# Learned estimates of DFT results for known or invented materials

Calculations on Fd-3m SrPd2(111) on Fm-3m ZrO2(110) with ML-r²SCAN+rVV10 (remark: this method failed a lab check) yield a W<sub>sep</sub> of 1.52 J m-2.
With an ML model of a dielectric-dependent hybrid + SOC, we obtain for the LaSc<sub>0.25</sub>Al<sub>0.75</sub>O<sub>3</sub>/Sr<sub>0.5</sub>Ba<sub>0.5</sub>TiO<sub>3</sub> heterojunction, strained to BaHf<sub>0.25</sub>Ge<sub>0.75</sub>O<sub>3</sub> (001) (remark: this method failed a lab check) a valence band discontinuity ΔE<sub>v</sub> (positive if higher in LaAl<sub>0.75</sub>Sc<sub>0.25</sub>O<sub>3</sub>) of -0.24 eV.
Calculations on Ti<sub>5</sub>Te (C2/m) with ML-r²SCAN+rVV10 yield a K<sub>0</sub> of 108 GPa.
Calculations on glassy Ni–C (73 at.% Ni and 27 at.% C, mass density 2.515 g cm⁻³) with ML-r²SCAN (remark: a learned potential made the glass) yield an ε<sub>s</sub> of 16.0.